Surrogate-model predictions for real and hypothetical materials (not calculations).

Ba3MoO6(001) [P2_1/c] was studied in ML-r2SCAN+rVV10, where its surface formation energy equals 0.82 J/m2.
Within ML-r²SCAN, VOs3Si2(0001) [P-3m1] is found to have a surface formation energy of 2.26 J/m2.
The (101) surface of Ca8AgIn2 [C2/m] was studied in ML-r²SCAN, where its surface formation energy equals 0.62 J/m2.
Within ML-r²SCAN, K3Sc2USe6(001) [C2/m] is found to have a surface formation energy of 0.46 J/m2.
Within ML-r²SCAN, Zr4Ni2C3(0001) [P-3m1] is found to have a surface formation energy of 1.33 J/m2.
NiGa2(101) [P4/nmm] was studied in ML-r2SCAN+rVV10, where its surface formation energy equals 1.38 J/m2.
Within ML-r²SCAN, Ta2WOs(110) [Fm-3m] is found to have a surface formation energy of 3.29 J/m2.
Within ML-r²SCAN, Ac3LaZr2Os4(110) [P4/mmm] is found to have a surface formation energy of 1.00 J/m2.
KHS(101) [Pbca] was studied in ML-r2SCAN+rVV10, where its surface formation energy equals 0.26 J/m2.
Within ML-r²SCAN, NiPd4P3(113) [P4/mmm] is found to have a surface formation energy of 0.76 J/m2.
Within ML-r²SCAN, LiCu3HfS4(100) [P-43m] is found to have a surface formation energy of 0.51 J/m2.
Sc2CuSn4N3(101) [P4/nmm] was studied in ML-r²SCAN, where its surface formation energy equals 0.58 J/m2.